Estimates from a network trained on simulations for materials that may not exist (not first-principles results).

| Crystal | Symmetry | System | Functional | Remark | E$_{form}$ (E$_{F}$ at midgap) [eV] |
|---|---|---|---|---|---|
| Al$_{3}$CuTeS$_{4}$ | C2, monoclinic | Te on the Al site ($\mathrm{Te_{Al}}$), in the growth environment that most promotes this defect | ML-r²SCAN with HSE06 band edges | further charges may be stable | 2.76 |